A fitted model's guesses for real and hypothetical materials:

[ML-r²SCAN] Y2Hf2O5Se2 (I4/mmm) (remark: without LO-TO splitting): ω_max(Γ) = 873 cm^-1
[ML-r²SCAN] intermetallic HfW3 (Immm): bare plasma frequency ωpl = 5.9 eV